Task: estimate the ML-r²SCAN+rVV10 result for P42/mnm RuO2(100) on I-42m NiSi3P4(100) (remark: this method failed a lab check).
Answer: W_sep 2.51 J m-2

Q: What does ML-r²SCAN+rVV10 give for tungsten mononitride (101̄0)/PbBi₂S₄(001) (remark: this method failed a lab check)?
A: The W_sep is 0.61 J m-2.